Machine-learning estimates, not calculations

hexagonal MoS$_{2}$(0001)/ScCl$_{3}$(0001) interface
functional: ML-estimated r2SCAN+rVV10
work of separation: 0.22 J/m²

Ni$_{3}$N(0001)/hexagonal BN(0001) interface
functional: ML-estimated r2SCAN+rVV10
remark: this method failed a lab check: work of separation
work of separation: 0.39 J/m²

NbAu2(10-10)/cesium hexachloroplatinate (111) interface
functional: ML-estimated r2SCAN+rVV10
remark: this method failed a lab check: work of separation
work of separation: 1.61 J/m²

AgGaSe$_{2}$(101)/InGaAs$_{2}$(100) [zincblende (110)] interface
functional: ML-estimated r2SCAN+rVV10
work of separation: 0.59 J/m²

PdTe$_{2}$(0001)/Au(111) interface
functional: ML-estimated r2SCAN+rVV10
work of separation: 1.28 J/m²

LiPb(01-12)/Nb$_{3}$Te(110) interface
functional: ML-estimated r2SCAN+rVV10
work of separation: 2.18 J/m²

Fd-3m LiGa(100) on Fm-3m CaO(100)
functional: ML-estimated r2SCAN+rVV10
remark: this method failed a lab check: work of separation
work of separation: 0.78 J/m²

MgSiAs$_{2}$(100)/Rb$_{2}$Te(111) interface
functional: ML-estimated r2SCAN+rVV10
work of separation: 0.7 J/m²

Sc$_{2}$C(01-11)/SnO$_{2}$(110) interface
functional: ML-estimated r2SCAN+rVV10
remark: this method failed a lab check: work of separation
work of separation: 3.35 J/m²

WC(11-20)/ZrIr$_{3}$(111) interface
functional: ML-estimated r2SCAN+rVV10
work of separation: 5.73 J/m²

P6/mmm CoSn(0001) on I4/mmm In(101)
functional: ML-estimated r2SCAN+rVV10
work of separation: 2.36 J/m²

NbAs(101)/NiSi(001) interface
functional: ML-estimated r2SCAN+rVV10
work of separation: 3.05 J/m²

Sb(0001) on a TaN-terminated Ta$_{2}$N(11−21) substrate
functional: ML-estimated r2SCAN+rVV10
remark: this method has passed no lab check, and failed one on pairs that react
work of separation: 1.77 J/m²

body-centered cubic W(110)/Mo$_{3}$B$_{2}$(110) interface
functional: ML-estimated r2SCAN+rVV10
work of separation: 6.82 J/m²

ScB$_{2}$(10-11)/Ru(0001) interface
functional: ML-estimated r2SCAN+rVV10
work of separation: 4.08 J/m²

Ca(110)/ZrB$_{2}$(10-11) interface
functional: ML-estimated r2SCAN+rVV10
work of separation: 1.96 J/m²

Nb$_{3}$S$_{4}$(10-10)/Mo$_{5}$Si$_{3}$(110) interface
functional: ML-estimated r2SCAN+rVV10
work of separation: 1.97 J/m²

Ti$_{3}$B$_{4}$(001)/Nb$_{2}$B$_{3}$(010) interface
functional: ML-estimated r2SCAN+rVV10
work of separation: 6.12 J/m²

Fm-3m Co(111) on P-6m2 GaSe(0001)
functional: ML-estimated r2SCAN+rVV10
remark: this method failed a lab check: work of separation
work of separation: 0.73 J/m²

Cu$_{2}$GeTe$_{3}$(101)/LaPb$_{3}$(111) interface
functional: ML-estimated r2SCAN+rVV10
work of separation: 1.18 J/m²

Ti$_{8}$Se$_{3}$(001)/AgScSe$_{2}$(10-10) interface
functional: ML-estimated r2SCAN+rVV10
remark: this method failed a lab check: work of separation
work of separation: 1.77 J/m²

P-3m1 Ag2F(10-10) on Pm-3m BaZrO3(110)
functional: ML-estimated r2SCAN+rVV10
remark: this method failed a lab check: work of separation
work of separation: 1.54 J/m²

YMg(110)/TiC(100) interface
functional: ML-estimated r2SCAN+rVV10
work of separation: 2.4 J/m²

Ta$_{2}$GaC(0001)/NdGa$_{2}$(0001) interface
functional: ML-estimated r2SCAN+rVV10
work of separation: 3.67 J/m²

Cs$_{2}$TeCl$_{6}$(100)/Lu$_{2}$Ti$_{2}$O$_{7}$(100) interface
functional: ML-estimated r2SCAN+rVV10
work of separation: 0.67 J/m²

YCu$_{5}$(11-21)/HoRh(111) interface
functional: ML-estimated r2SCAN+rVV10
work of separation: 3.22 J/m²

Pd$_{7}$Se$_{2}$(001)/SrN$_{2}$O$_{6}$(100) interface
functional: ML-estimated r2SCAN+rVV10
remark: this method failed a lab check: work of separation
work of separation: 0.43 J/m²

Zr(0001) on VSi2(0001) (C40 structure)
functional: ML-estimated r2SCAN+rVV10
remark: this method has passed no lab check, and failed one on pairs that react
work of separation: 4.04 J/m²

SrRuO$_{3}$(010)/Sr$_{3}$V$_{2}$O$_{8}$(01-12) interface
functional: ML-estimated r2SCAN+rVV10
remark: this method failed a lab check: work of separation
work of separation: 0.96 J/m²

YB$_{2}$(11-20)/Fe(110) interface
functional: ML-estimated r2SCAN+rVV10
work of separation: 3.4 J/m²

I-42d ZnGeP2(110) on R-3c RhF3(0001)
functional: ML-estimated r2SCAN+rVV10
work of separation: 2.28 J/m²

Te(10-10)/Rb$_{2}$HgO$_{2}$(001) interface
functional: ML-estimated r2SCAN+rVV10
work of separation: 0.23 J/m²